Estimates, from a fitted model

# ML-estimated fundamental band gap [eV]; ML-estimated Debye temperature [kelvins]; ML-estimated mean atomic volume [Å³]; ML-estimated linear expansion coefficient [×10⁻⁶ K⁻¹]; ML-estimated bulk modulus [gigapascals]
PbSe₀.₉₆S₀.₀₄: 0.23 160 29 19.6 52
Sb1.7N0.3O3: 3.24 270 15.5 15.4 44.1
KCuSe₂: 1.18 190 26 27.2 23.1
hexagonal Li₀.₄Na₀.₆Al₁₁O₁₇ (P6₃/mmc, hexagonal): 7.36 750 10.4 6.6 162
RhAgS₃: 0.86 240 18.2 8.7 82
AlCsS₂: 4.70 190 30 22.9 21.5
Sr₂Ni₀.₄₁Zn₀.₅₉TeO₆: 3.87 390 12.6 11.7 134
ZnAgBiTe3: 0.40 150 29 14.7 33.2
SrMgSnS4: 2.64 270 25 12.0 39.6
KP₄N₇: 4.80 690 11.6 8.4 118
PbGdS2: 1.55 190 25 14.0 55
CdCaSi₂N₄: 3.64 590 12.0 5.7 163
TlCr₄.₇₅V₀.₂₅S₈: 0.86 310 18.2 11.2 66
MgBaGeTe₄: 1.10 160 35 17.0 23.9
BiSnKSe₄: 1.21 150 31 21.4 20.9
InAlSb₂: 1.09 240 31 5.4 52
La₃YbSr₄O₁₀: 4.04 380 16.5 10.6 102
Cs₃Bi₀.₆₈Sb₁.₃₂H₉: 1.96 150 22 31.2 11.3
LiW2O6: 2.95 420 11.4 10.0 126
Ir₀.₄₆₉Al₀.₂₀₁S₂: 1.45 320 18.3 9.1 81
Pr₅B₂ClO₁₀: 4.80 380 14.8 10.8 114
In₃AgP₂Te₂: 0.73 200 29 6.6 49.6
BeAg2SnSe4: 1.63 200 24 6.7 52
Cd₀.₉₉Hg₀.₀₁S: 2.37 210 25 3.3 60